Na7TlCl8 (Fm-3m) | ML-r2SCAN+rVV10 | mean electron mass: 0.9 electron masses
OsP2(101) on a NdGa2(10-12) substrate | ML-r2SCAN+rVV10 (remark: this method failed a lab check) | work of separation: 2.8 J/m²